Machine-learning estimates, not calculations

Task: estimate the ML-predicted r2SCAN+rVV10 result for CaIn2P2(10-10) covered by Ni3Se2(10-11) (remark: this method failed a lab check: work of separation).
Answer: work of separation 0.6 J/m²